| compound | symmetry | system | method | remark | result |
|---|---|---|---|---|---|
| Au3Ge | P4/mmm | - | ML-r²SCAN | - | direction-averaged coefficient of linear thermal expansion (CLTE) at 300 K 21.8 ×10⁻⁶ K⁻¹ |
| Co23N6 | Fm-3m | neutral Co vacancy, Co-rich | ML-r²SCAN | - | energy of formation 0.62 eV |
| amorphous Al47Fe29Y24 oxide | - | - | ML-r2SCAN with HSE06's shift | a learned potential made the glass; this method failed a lab check | predicted Tauc gap energy E_T 4.39 eV |
| amorphous Ti0.6Sn0.4O1.16N0.29 on GaN | - | - | ML-r2SCAN with hybrid band edges | a learned potential made the glass; this method failed a lab check | electron injection barrier 0.10 eV |
| KPb2P5O15 | Pc | - | ML-r²SCAN | - | hole effective mass m_h* 5.1 m_0 |
| amorphous Si76Sc24 oxynitride with 13% N | - | - | ML-r²SCAN | a learned potential made the glass | ΔE_form -2.79 eV per atom |
| Ca6ZrSe2S6 (151) | Fdd2 | from the bulk band edges | ML-r2SCAN+rVV10 | - | ionization potential 5.17 eV |
| Ba2NiF6 | I4/mmm | - | ML-r2SCAN+U | without LO-TO splitting | highest phonon wavenumber at q = 0 (without LO–TO splitting) 500 1/cm |
| I41/a CaZnF4(001) on F-43m GaAs(100) | - | - | ML-r2SCAN+rVV10 | this method failed a lab check | ideal work of separation 0.74 J/m^2 |
| BAs(110) with a ScRh overlayer | - | - | ML-r2SCAN with HSE06 band edges | this method failed a lab check | Schottky barrier Φ_n 1.36 eV |
| AlS | R-3m | - | ML-HSE06 | - | predicted band gap 2.11 eV |
| C8H8CdN6O2 | P2_1/c | neutral oxygen vacancy, oxygen-rich environment | ML-r2SCAN+rVV10 | - | energy of formation 3.08 eV |